{"formula": "BaCuScTe2S", "sg": "Cmcm", "case": "copper monovacancy (V_Cu)", "xc": "ML-r²SCAN+rVV10 with HSE06 band edges", "remark": "further charges may be stable", "transition level above valence band (0/-1) [eV]": 0.0}
{"formula": "Pnma GeSe(001) on I-42d CuInSe2(110)", "xc": "ML-r²SCAN+rVV10 with HSE06 band edges", "valence offset (film less substrate) [eV]": 0.2}
{"formula": "Mg2SnCr3S8", "sg": "R-3m", "xc": "ML-r²SCAN+rVV10, quasi-harmonic to first order", "mean linear thermal expansion at 300 K by r2SCAN [10⁻⁶/K]": 7}
{"formula": "30.2B2O3·56.1SiO2·13.7P2O5 glass", "xc": "ML-r²SCAN+rVV10", "remark": "a learned potential made the glass", "formation energy [eV/atom]": -2.6}
{"formula": "Ca2ThSi8O20", "sg": "I422", "case": "Nb on Th's site", "xc": "ML-DD-RSH-CAM", "remark": "further charges may be stable", "transition level above valence band (0/-1) [eV]": 7.6}
{"formula": "Hg(HF)2(AsF6)2", "sg": "P-1", "xc": "ML-r²SCAN+rVV10", "electron effective mass [electron masses]": 1.0}
{"formula": "RbCd2Br5", "sg": "P21/m", "xc": "ML-r²SCAN+rVV10", "remark": "without LO-TO splitting", "highest zone-center phonon [cm⁻¹]": 211}
{"formula": "amorphous SiO2/HfO2 stack with an oxide layer whose cations are 75% barium and 25% tantalum", "xc": "ML-r2SCAN", "remark": "a learned potential made the glass; this method failed a lab check; the HfO2 is largely crystalline", "threshold shift [V]": -1.12}
{"formula": "Hf6AlSn", "sg": "P4/mmm", "xc": "ML-r2SCAN", "estimated band gap [eV]": 0.0}
{"formula": "Si0.64Al0.19Y0.17O1.369N0.301 glass", "xc": "ML-r2SCAN", "remark": "a learned potential made the glass", "formation energy [eV/atom]": -2.7}
{"formula": "HgIn2Se2S2", "sg": "P1", "case": "Hg vacancy", "xc": "ML-HSE06", "remark": "further charges may be stable", "transition level above valence band (0/-1) [eV]": 0.7}
{"formula": "91.9TiO2·8.1Ga2O3 glass", "xc": "ML-r²SCAN+rVV10", "remark": "a learned potential made the glass", "density [g/cm³]": 4.1}
{"formula": "Na5Ca3Sc4Se8", "sg": "P-62m", "xc": "ML-HSE06", "estimated band gap [eV]": 0.0}
{"formula": "76Bi2O3·24Ta2O5 glass", "xc": "ML-r²SCAN+rVV10", "remark": "a learned potential made the glass", "density [g/cm³]": 8.5}
{"formula": "Ba2Al2Bi3BrO9", "sg": "P-3m1", "case": "temperature: 300 K", "xc": "ML-r2SCAN", "isotopically pure lattice thermal conductivity [W/(m K)]": 1.9}
{"formula": "interface between CuPd(110) and ZrO2-terminated BaZrO3(001)", "xc": "ML-r²SCAN+rVV10", "remark": "this method failed a lab check", "work of separation [J/m²]": 1.3}